{"compound": "CaMg2O6U", "space_group": "P2_1/c, no. 14", "method": "ML-HSE", "electronic permittivity": 3.64}
{"compound": "C4H7N8NaO3", "space_group": "P-1, no. 2", "method": "ML-r²SCAN", "electronic permittivity": 2.68}
{"compound": "AsB2NO7", "space_group": "R3m, no. 160", "method": "ML-r²SCAN", "electronic permittivity": 2.72}
{"compound": "HgSe4Zn3", "space_group": "P-4m2, no. 115", "method": "ML-r²SCAN and r²SCAN+rVV10", "electronic permittivity": 7.39}
{"compound": "YMg3AsP2", "space_group": "P63/mmc", "method": "ML-HSE", "electronic permittivity": 8.1}
{"compound": "CaBr2·H2O", "space_group": "Pnma, no. 62", "method": "ML-r²SCAN", "electronic permittivity": 3.07}
{"compound": "Sr23CaNi24O72", "space_group": "Cm", "method": "ML-HSE", "electronic permittivity": 4.60}
{"compound": "AgGaO2", "space_group": "I-42d", "method": "ML-r²SCAN", "electronic permittivity": 4.84}
{"compound": "Ca2HfO4", "space_group": "Fddd", "method": "ML-HSE", "electronic permittivity": 3.15}
{"compound": "Ba8O48Pt7Te8Zr", "space_group": "P312, no. 149", "method": "ML-r²SCAN", "electronic permittivity by r2SCAN": 3.94}
{"compound": "CN6O", "space_group": "Pnma, no. 62", "method": "ML-HSE", "electronic permittivity": 2.52}
{"compound": "Hf3Se8Te", "space_group": "P4, no. 75", "method": "ML-r²SCAN", "electronic permittivity": 11.2}
{"compound": "Fe3AlIr2O9", "space_group": "P63/mcm", "method": "ML-r²SCAN", "electronic permittivity": 9.1}
{"compound": "ErS2Tl", "space_group": "R-3m, no. 166", "method": "ML-r²SCAN and r²SCAN+rVV10", "electronic permittivity": 6.69}
{"compound": "KLiSi2O5", "space_group": "P21", "method": "ML-r²SCAN", "electronic permittivity": 2.39}
{"compound": "Mg5S7SeSrW", "space_group": "Cm, no. 8", "method": "ML-HSE", "electronic permittivity": 5.57}
{"compound": "Bi2O8TeU", "space_group": "P2_1/c, no. 14", "method": "ML-r²SCAN", "electronic permittivity": 5.48}
{"compound": "Cl8H2Na2Ru", "space_group": "C2/m, no. 12", "method": "ML-HSE", "electronic permittivity": 3.30}
{"compound": "AgScCr2S8", "space_group": "I-4m2", "method": "ML-HSE", "electronic permittivity": 10.1}
{"compound": "BO3RbSr", "space_group": "P6_3/mmc, no. 194", "method": "ML-HSE", "electronic permittivity": 2.59}
{"compound": "Ca2I6WY", "space_group": "P2_1/c, no. 14", "method": "ML-HSE", "electronic permittivity": 4.75}
{"compound": "KCd4(BS3)3", "space_group": "Ama2", "method": "ML-HSE", "electronic permittivity": 4.52}
{"compound": "As2Ba4Te", "space_group": "I-42d, no. 122", "method": "ML-r²SCAN", "electronic permittivity by r2SCAN": 7.75}
{"compound": "Mg2O15Si3V6", "space_group": "C2/m, no. 12", "method": "ML-r²SCAN", "electronic permittivity": 5.19}